Compound; Method; Remark; Gravimetric density [g cm⁻³]
SiAlYON glass (20.2 at.% Si, 16.6 at.% Al, 3.6 at.% Y, 37.6 at.% O and 22.1 at.% N); ML-r2SCAN+rVV10; a learned potential made the glass; 3.16
amorphous W85N11P4; ML-r²SCAN; a learned potential made the glass; 16.65